Machine-learned estimates follow: all values approximate what the named method would give, and none is a calculation or measurement. Some random noise has been added.

For an extra Ag atom between lattice sites taken up by the O vacancy in rutile GeO2 (remark: all defects neutral), the pair binding energy at the surrogate HSE06 level of theory is about 3.0 eV.
Result for a pair of adjacent defects in SiC (P63mc) comprising As substituting for Si and the O_C substitutional defect (remark: all defects neutral), surrogate HSE06 level, defect-pair binding energy: 1.57 eV.
For the nearest-neighbour configuration of Cd at a site normally held by Si and a vacancy on the Si sublattice in α-quartz SiO2, the surrogate HSE06 pair stabilization energy (energy saved by combining two neutral defects into a neutral complex) is about 3.3 eV.
The table lists the surrogate HSE06 neutral-pair binding energy (positive when the pair is more stable than its separate neutral parts) for substitutional Cu on the Si site paired with interstitial W at nearest-neighbour distance in ZrSiO4 as about 8.2 eV.
The surrogate HSE06 data give the defect-pair binding energy (all species neutral, positive for attraction) for Nb at a site normally held by Hf as a nearest neighbour of one Br atom in place of a host O atom in polar orthorhombic HfO2 as 1.1 eV.
In the surrogate HSE06 description of monolayer MoS2 with an extra Pt atom on the monolayer sitting right next to a single H adatom, the defect binding energy (pair and separate parts all uncharged, positive means bound) is about 2.8 eV.
For the neutral-pair binding energy of monolayer MoSe2 with Ni occupying one Mo site sitting right next to a single Au adatom, surrogate HSE06 yields about 1.56 eV.
The surrogate HSE06 value of the pair stabilization energy (energy saved by combining two neutral defects into a neutral complex) for a vacancy left by a missing Ga atom and one Ta atom in place of a host Ga atom on neighbouring sites in zinc-blende GaP is 2.26 eV.
The surrogate HSE06 functional places the binding energy (neutral pair relative to its separate neutral parts, positive if bound) for the W_i defect and a single C interstitial in adjacent positions in the zinc-blende InP lattice at 2.78 eV.
Density functional theory with surrogate HSE06 puts the pair stabilization energy (energy saved by combining two neutral defects into a neutral complex) for a single Si atom replacing N and Mn at an interstitial site in adjacent positions in the AlN lattice at 5.0 eV.
If surrogate HSE06 is used for Se substituting for N next to Na at a site normally held by Ga in wurtzite GaN, the resulting pair binding strength (energy by which the neutral pair lies below its separate neutral constituents) is about 3.2 eV.
Surrogate HSE06 predicts the neutral binding energy (referenced to the two isolated neutral defects, positive if pairing is favoured) for the nearest-neighbour configuration of one Cr atom in an interstitial position and Al substituting for C in diamond to be 5.7 eV.
The pair dissociation energy (energy needed to split the neutral pair into isolated neutral defects) that surrogate HSE06 assigns to Cr on the Si sublattice paired with an extra B atom between lattice sites at nearest-neighbour distance in 3C-SiC is 2.69 eV.
